Rough figures, taken from calculations and perturbed at random

crystal  symmetry  system  functional  remark  result
α-Al2O3  -  first-neighbour pair formed by Cl occupying one O site and the Zn_Al substitutional defect  approximate HSE06  -  location of ε(+1/0) above the valence band edge 1.08 eV
cubic diamond (C)  -  Be occupying one C site in the first coordination shell of the Si-on-C substitution  approximate HSE06  -  transition level above valence band (0/-1) 3.9 eV
germanium  -  As_Ge-V_Ge pair  approximate HSE06  -  E(-2/-3) − E_VBM 1.31 eV
baddeleyite-type HfO2  -  nearest-neighbor pair of a H_i interstitial and a Zr atom occupying a Hf site  approximate HSE06  -  location of ε(+1/-1) above the valence band edge 3.99 eV
wurtzite AlN  P63mc  complex of a Li atom occupying an Al site and Si on the Al site  approximate HSE06  -  transition level above valence band (0/-1) 1.74 eV
zinc-blende GaP  -  Ga monovacancy paired with Cd at a site normally held by Ga at nearest-neighbour distance  approximate HSE06  Cd_Ga–v_Ga(0) can rearrange into a lower defect; the host may rearrange around Cd_Ga–v_Ga(0); Cd_Ga–v_Ga can rearrange into a lower defect  transition level above valence band (0/-2) 1.14 eV
bixbyite In2O3  -  substitutional Zn on the In site immediately neighbouring the In monovacancy  approximate HSE06  the host may rearrange around Zn_In–v_In(+2); the host may rearrange around Zn_In–v_In(+1)  transition level above valence band (+2/+1) 0.57 eV
α-quartz SiO2  P3221  substitutional Mg on the Si sublattice beside substitutional Ge on the Si sublattice  approximate HSE06  -  transition level for -1/-2 relative to the VBM 3.05 eV
InGaZnO4  P2/m  empty O lattice site and Al on the Ga sublattice on neighbouring sites, an ordered alloy  approximate HSE06  -  +2/0 thermodynamic level (from VBM) 2.65 eV